Surrogate-model predictions

With ML-estimated HSE06 hybrid DFT, we obtain for diffusion of interstitial phosphorus in zinc-blende CdTe (q = +1) a migration barrier of 0.65 eV.
With ML-r2SCAN meta-GGA, we obtain for diffusion of interstitial yttrium in rhombohedral TaLiO₃ (q = +1) a migration barrier of 1.67 eV.
Calculations on F migration by the interstitial mechanism in ZnO (space group P63mc) (wurtzite, charge +1) with estimated HSE06 hybrid DFT yield a migration barrier of 1.83 eV.
Calculations on diffusion of interstitial scandium in anatase TiO₂ (q = +3) with estimated r2SCAN meta-GGA yield a migration barrier of 1.17 eV.
Calculations on diffusion of interstitial bromine in hexagonal BN (q = +3) with ML-estimated r2SCAN meta-GGA yield a migration barrier of 0.61 eV.
With ML-estimated r2SCAN meta-GGA, we obtain for P migration by the interstitial mechanism in GaAs (space group F-43m) (zinc-blende, charge +3) a migration barrier of 1.26 eV.
Calculations on scandium-vacancy-assisted migration of scandium-site cadmium in bixbyite Sc₂O₃ (q = -4) with ML-predicted r2SCAN meta-GGA yield a migration barrier of 2.34 eV.
With estimated HSE06 hybrid DFT, we obtain for Mo migration by the interstitial mechanism in AlN (space group P63mc) (wurtzite, charge +4) a migration barrier of 2.14 eV.
Calculations on rhodium-vacancy-assisted migration of rhodium-site hydrogen in fcc Rh with estimated r2SCAN meta-GGA yield a migration barrier of 0.97 eV.
Calculations on silicon-vacancy-assisted migration of silicon-site sulfur in 4H-SiC (q = 0) with ML-r2SCAN meta-GGA yield a migration barrier of 5.13 eV.
Calculations on diffusion of interstitial aluminum in bulk 2H-MoS₂ (q = -1) with ML-predicted HSE06 hybrid DFT yield a migration barrier of 1.25 eV.
With surrogate r2SCAN meta-GGA, we obtain for diffusion of interstitial nitrogen in polar orthorhombic HfO₂ (q = +3) a migration barrier of 0.93 eV.
With estimated r2SCAN meta-GGA, we obtain for diffusion of interstitial tin in zinc-blende ZnS (q = +2) a migration barrier of 1.04 eV.
Calculations on diffusion of interstitial manganese in zinc-blende GaP (q = 0) with ML-estimated HSE06 hybrid DFT yield a migration barrier of 0.53 eV.
With surrogate r2SCAN meta-GGA, we obtain for carbon-vacancy-assisted migration of carbon-site hafnium in diamond-cubic C (q = -2) a migration barrier of 7.97 eV.
With estimated r2SCAN meta-GGA, we obtain for silicon-vacancy-assisted migration of silicon-site tantalum in C54 TiSi₂ a migration barrier of 1.63 eV.
With ML-HSE06 hybrid DFT, we obtain for S migration by the interstitial mechanism in ZrO2 (space group P42/nmc) (tetragonal, charge +2) a migration barrier of 1.34 eV.
With ML-estimated r2SCAN meta-GGA, we obtain for fluorine-vacancy-assisted migration of fluorine-site tellurium in fluorite-type CaF₂ (q = 0) a migration barrier of 2.42 eV.
Calculations on nitrogen-vacancy-assisted migration of nitrogen-site tungsten in WC-type TaN with estimated r2SCAN meta-GGA yield a migration barrier of 4.93 eV.
Calculations on diffusion of interstitial aluminum in orthorhombic Si₂N₂O (q = 0) with ML-predicted r2SCAN meta-GGA yield a migration barrier of 0.95 eV.
Calculations on diffusion of interstitial hafnium in tetragonal SnO (q = +4) with estimated r2SCAN meta-GGA yield a migration barrier of 1.24 eV.
Calculations on Sc migration by the vacancy mechanism in W (space group Im-3m) (bcc, on W's site, paired with a vacancy of W) with surrogate r2SCAN meta-GGA yield a migration barrier of 1.95 eV.
Calculations on diffusion of interstitial zirconium in rhombohedral YOF (q = +4) with ML-r2SCAN meta-GGA yield a migration barrier of 2.12 eV.
Calculations on diffusion of interstitial silicon in diamond-cubic Ge (q = +2) with ML-predicted HSE06 hybrid DFT yield a migration barrier of 1.12 eV.
With ML-HSE06 hybrid DFT, we obtain for diffusion of interstitial manganese in θ-Al₂O₃ (q = +1) a migration barrier of 0.37 eV.
With ML-r2SCAN meta-GGA, we obtain for diffusion of interstitial vanadium in zinc-blende InP (q = +1) a migration barrier of 1.02 eV.
With estimated r2SCAN meta-GGA, we obtain for boron-vacancy-assisted migration of boron-site niobium in zinc-blende BAs (q = +1) a migration barrier of 3.95 eV.
Calculations on Ba migration by the interstitial mechanism in WS2 (space group P63/mmc) (bulk 2H, charge +2) with surrogate r2SCAN meta-GGA yield a migration barrier of 1.55 eV.
Calculations on Cd migration by the vacancy mechanism in In2O3 (space group Ia-3) (bixbyite, on In's site, paired with a vacancy of In, charge -4) with estimated HSE06 hybrid DFT yield a migration barrier of 2.08 eV.
With ML-r2SCAN meta-GGA, we obtain for gold-vacancy-assisted migration of gold-site beryllium in fcc Au a migration barrier of 0.25 eV.
With estimated r2SCAN meta-GGA, we obtain for diffusion of interstitial molybdenum in rhombohedral AlLaO₃ (q = +6) a migration barrier of 3.54 eV.
With ML-estimated r2SCAN meta-GGA, we obtain for diffusion of interstitial sulfur in hexagonal La₂O₃ (q = 0) a migration barrier of 0.9 eV.